Properties predicted by machine learning for possibly hypothetical materials (not first-principles results):

Al₄FeSi₂S₆ (space group I4̄2m); ML-r2SCAN shifted to the HSE06 gap; 589 nm absorption coefficient due to k-conserving transitions 0.1 per μm
Rb3Mg2PdS6 (space group P1); ML-r2SCAN+rVV10 shifted to the HSE06 gap; 589 nm absorption coefficient due to k-conserving transitions 13.0 per μm
Li₃VS₄ (space group P4̄3m); ML-r2SCAN shifted to the HSE06 gap; 589 nm absorption coefficient due to k-conserving transitions 0.0 per μm
NiSm2CoO5 (space group Immm); ML-r2SCAN+U shifted to the HSE06 gap; 589 nm absorption coefficient due to k-conserving transitions 0.0 per μm